Estimates, from a fitted model

# ML-estimated band gap [eV]; ML-estimated Debye temperature [kelvins]; ML-estimated enthalpy of formation [eV/atom]; ML-estimated thermal conductivity [W/(cm K)]; ML-estimated high-frequency relative permittivity
In₀.₅₇Ga₀.₄₃As = 0.72 270 -0.33 0.084 11.8
Yb₀.₃Y₂.₇Ge₃O₁₀.₅ = 5.01 497 -2.96 0.0379 3.32
YNi₀.₉₇Mn₀.₀₃Sb = 0.19 336 -0.96 0.0264 16.0
Na₂Si₂HgS₆ (space group Cc) = 2.93 224 -0.92 0.0082 4.49
B₂.₈₂In₀.₁₈FeO₆ = 2.89 748 -2.39 0.090 3.51
InB8PC8 = 2.24 842 -0.05 0.197 6.6
Rb₂In₃AgSe₆ = 1.71 160 -0.85 0.0059 5.3
Cu₂ZnSn₀.₁₄Ge₀.₈₆S₄ = 2.02 341 -0.58 0.0320 7.0